Output of a DFT surrogate for known or invented materials.

[ML-hybrid DFT (HSE06)] F7 Lu1 Zr1 (P2_1), (100) surface, from the bulk band edges: ionization potential = 11.96 eV
[ML-DFT (r2SCAN)] ScTaO4 (P2/c), (11-1) surface, from the bulk band edges: ionization potential = 7.75 eV
[ML-hybrid DFT (HSE06)] Ag3TaTe2Se2 (Cmm2), (100) surface, from the bulk band edges: ionization potential = 4.71 eV
[ML-DFT (r2SCAN)] lithium dihydrogen arsenate (Pna2_1), (010) surface, from the bulk band edges: ionization potential = 8.15 eV
[ML-r2SCAN+rVV10] Rb3La2AuS4 (R-3m), (0001) surface, from the bulk band edges: ionization potential = 2.36 eV
[ML-DFT (r2SCAN)] Er2Zr2O7 (C2/m), (111) surface, from the bulk band edges (remark: 4f levels left out): ionization potential = 6.42 eV
[ML-DFT (r2SCAN)] YCuO2 (R-3m), (01-12) surface, from the bulk band edges: ionization potential = 4.71 eV
[ML-r2SCAN+U] Fe9 O32 P8 Zn3 (P-1), (001) surface, from the bulk band edges: ionization potential = 5.39 eV
[ML-hybrid DFT (HSE06)] Ba2ZrS4 (I4/mmm), (103) surface, from the bulk band edges: ionization potential = 5.88 eV
[ML-hybrid DFT (HSE06)] NaTeHS3O (P21), (10-2) surface, from the bulk band edges: ionization potential = 5.96 eV
[ML-DFT (r2SCAN)] Ir1 P1 Sb1 (P2_1/c), (10-1) surface, from the bulk band edges: ionization potential = 5.15 eV
[ML-hybrid DFT (HSE06)] strontium difluoride (P4_2/mnm), (210) surface, from the bulk band edges: ionization potential = 9.07 eV
[ML-hybrid DFT (HSE06)] Li1 S3 Sm1 Sr1 (F-43m), (100) surface, from the bulk band edges (remark: 4f levels left out): ionization potential = 5.61 eV
[ML-r2SCAN+rVV10] As1 Sb2 Se2 (C2/m), (100) surface, from the bulk band edges: ionization potential = 4.63 eV
[ML-hybrid DFT (HSE06)] As1 O3 Y1 (P-1), (100) surface, from the bulk band edges: ionization potential = 6.47 eV
[ML-hybrid DFT (HSE06)] Ba3 Er1 F1 O4 (I4/mcm), (100) surface, from the bulk band edges (remark: 4f levels left out): ionization potential = 3.41 eV